| compound | symmetry | method | predicted band gap [eV] |
|---|---|---|---|
| Cs2F12NaV3 | P-1 | ML-DFT-HSE06 | 3.19 |